Output of a DFT surrogate for real and hypothetical materials (not first-principles results)

compound & symmetry & system & theory & remark & result \\
\hline
monoclinic BaPt$_{2}$P$_{3}$ & P2$_{1}$/c, No. 14 & N on the P site & ML-DD-RSH-CAM & further charges may be stable & (+/0) donor level above the valence band 0.0 eV \\
Sr2Ga2O5 & P21/c & - & ML-DFT-r2SCAN & - & ΔH$_{f}$ -2.6 eV per atom \\
orthorhombic BrBeB & Pnma, No. 62 & - & ML-DFT-r2SCAN & - & shear modulus of elasticity 16 GPa \\
GaAs–Al$_{0.625}$Ga$_{0.375}$As$_{0.9375}$P$_{0.0625}$ heterointerface, pseudomorphic on Ge(110) & - & - & ML-HSE06+SOC & this method failed a lab check & band offset VBM(GaAs) − VBM(Al$_{0.625}$Ga$_{0.375}$As$_{0.9375}$P$_{0.0625}$) 0.4 eV \\
Bi2BS4 & R-3m & (0001) surface & ML-r²SCAN+rVV10 & - & surface energy per unit area 0.1 J m-2 \\
hexagonal Zr$_{4}$Ru$_{3}$C$_{6}$ & P6$_{3}$/mmc, No. 194 & neutral C vacancy, C-rich & ML-DFT-r2SCAN & - & formation energy E$_{f}$ 0.4 eV \\
tetragonal Sn$_{2}$Sb (001) & I4$_{1}$/amd, No. 141 & - & ML-r²SCAN+rVV10 & - & work function 4.3 eV \\
Pt2Te3S & P63mc & - & ML-r²SCAN+rVV10 & - & ΔH$_{f}$ -0.4 eV per atom \\